## NiRhTeSe6 (space group P42nm)
ML-r2SCAN+U results
single-crystal elastic constant C12: 50 GPa

## SrCoInP (space group P4/nmm)
ML-r²SCAN results
single-crystal elastic constant C12: 46 GPa

## IrAuO3 (space group P-1, #2)
ML-r2SCAN+rVV10 results
single-crystal elastic constant C12: 90 GPa

## AuPt8 (space group I4/mmm, #139)
ML-r²SCAN results
single-crystal elastic constant C12: 188 GPa

## PtTiSrP2 (space group I-4m2, #119)
ML-r²SCAN results
single-crystal elastic constant C12: 67 GPa

## IrNi6Co (space group P4/mmm, #123)
ML-r²SCAN results
single-crystal elastic constant C12: 184 GPa

## Sc8CSe3S3 (space group R-3m, #166)
ML-r²SCAN results
single-crystal elastic constant C12: 46 GPa

## SPd6Au (space group P4/mmm, #123)
ML-r²SCAN results
single-crystal elastic constant C12: 153 GPa

## Ir8Ga7Al3Sc2 (space group P4/mmm, #123)
ML-r²SCAN results
single-crystal elastic constant C12: 136 GPa

## AlBiBa2O6 (space group Fm-3m, #225)
ML-r²SCAN results
single-crystal elastic constant C12: 99 GPa

## Cu4Ga3In2Ca3Se12 (space group P1, #1)
ML-r²SCAN results
single-crystal elastic constant C12: 34 GPa

## Zn2Ir4HfSi (space group P4/mmm, #123)
ML-r²SCAN results
single-crystal elastic constant C12: 179 GPa

## Ga4Rh2LaBa (space group P-3m1, #164)
ML-r²SCAN results
single-crystal elastic constant C12: 70 GPa

## PtTiAs (space group Pnma, #62)
ML-r²SCAN results
single-crystal elastic constant C12: 148 GPa

## ZnBeMg2S4 (space group I-42m, #121)
ML-r²SCAN results
single-crystal elastic constant C12: 54 GPa

## InNiMgSc (space group F-43m, #216)
ML-r²SCAN results
single-crystal elastic constant C12: 72 GPa